Estimated by a model fitted to DFT

formula  method  work of separation [J/m²]
Pn-3m Ag2O (110)/R-3 NaBiO3 (0001) interface  surrogate r²SCAN+rVV10  0.91